Estimates, from a fitted model

# ML-estimated energy gap [eV]; ML-estimated volume per atom [Å³/atom]
gallium copper selenide (Ga1.1Cu0.9Se1.9) 1.6, 21.8
monoclinic magnesium cadmium selenide (MgCd2Se3) [Cc] 2.5, 27.2
rubidium erbium zinc selenide (RbErZnSe3) 2.5, 28.0
barium erbium osmium oxide (BaErOs2O6) 0.15, 12.71
strontium tantalum terbium oxide (Sr2TaTbO6) 4.5, 14.24
yttrium sodium thallium oxide (Y2Na0.06Tl0.24O2.92) 5.0, 14.96
Sn0.4Ge0.6S 1.4, 22.4
Y4TiTe0.16Se3.84O4 0.28, 19.13